Estimates, from a fitted model

ML-estimated band gap [eV]:
Pb0.84Hg0.16Te: 0.26
CdTe0.76S0.24: 1.5
Cu0.32Bi2Se2.9S0.1: 0.67
Ge0.98Cr0.02Te: 0.65
Cl12 Cs4 Mn1 Sb2: 2.8
rhombohedral Ba0.1Sr1.9AsI (R-3m, No. 166): 2.2
K1 Ni3 O2: 1.0
HgO0.9S0.1: 2.1